Surrogate-model predictions for real and hypothetical materials (not calculations).

RbTlPoSe4 (No. 8) by ML-r2SCAN+rVV10 shifted to the HSE06 gap → threshold energy for direct absorption of 10 per micrometer 2.02 eV